Output of a DFT surrogate for known or invented materials (not first-principles results)

Task: estimate the ML-vdW-DF-cx result for K2La2OsPb8Se11 [C2/m, monoclinic].
Answer: E_f -0.8 eV atom⁻¹

Q: What does ML-HSE06+SOC give for GaAs0.3125Sb0.6875/AlAs0.125Sb0.875 on GaAs0.5625Sb0.4375(001) (remark: this method failed a lab check)?
A: The conduction band offset (AlAs0.125Sb0.875 relative to GaAs0.3125Sb0.6875) is 0.2 eV.

Q: What does ML-r2SCAN+rVV10 give for the neutral S vacancy in MgZnGaCuS4 [C2/c, monoclinic] (in the sulfur-rich limit)?
A: The formation enthalpy is 3.3 eV.

Task: estimate the ML-DFT (r2SCAN) result for LaYIn2 [P4/mmm].
Answer: predicted bandgap 0.0 eV

Q: What does ML-DFT (r2SCAN) give for ScRu4Ga6 [I-42m, tetragonal]?
A: The E_f is -0.3 eV atom⁻¹.

Q: What does ML-r2SCAN+rVV10 give for the (110) surface of Zn4SbAsI2 [I-42m] (from the bulk band edges)?
A: The ionization potential is 5.4 eV.

Task: estimate the ML-r2SCAN+rVV10 result for the K8PbTe6 (001) surface [I-42m, tetragonal].
Answer: surface energy σ 0.3 J/m^2

Q: What does ML-DFT (r2SCAN) give for a solid solution of technetium in nickel at a temperature of 550 K?
A: The free energy of solute segregation to grain boundaries is -0.2 eV.